Estimates for ideal, clean interfaces

- CaMg₂Bi₂(0001) (P3̄m1) grown on NaBiO₃(0001) (R3̄): ML-predicted r2SCAN+rVV10 work of interfacial separation 1.8 J m⁻²